Values estimated by a neural network for known or invented materials

ML-r2SCAN gives TiPO₄ in Cm, No. 8 a maximum shear piezoelectric coefficient d of 7.3 pC/N. ML-r2SCAN+U and HSE06 predicts that RbSbO(PO₄) in P2₁2₁2₁, No. 19 has a maximum shear piezoelectric coefficient d of 6.2 pC/N. ML-r2SCAN gives Sr₃Hf₂Ge₃N₂O₁₀ in P1, No. 1 a maximum shear piezoelectric coefficient d of 10.3 pC/N. ML-r2SCAN gives Na₂NiSeS in Amm2, No. 38 a maximum shear piezoelectric coefficient d of 7.0 pC/N. ML-r2SCAN predicts that NbAsO4 in Cm has a maximum shear piezoelectric coefficient d of 46 pC/N. ML-r2SCAN+rVV10 and r2SCAN predicts that Ga₂AlAsS₃ in Cm, No. 8 has a maximum shear piezoelectric coefficient d of 7.5 pC/N. ML-r2SCAN gives ordered Mg₀.₇₅Cd₀.₂₅S in F4̄3m, No. 216 a maximum shear piezoelectric coefficient d of 9.7 pC/N. ML-r2SCAN gives Be₂Si₂AsP₃ in C2, No. 5 a maximum shear piezoelectric coefficient d of 1.94 pC/N.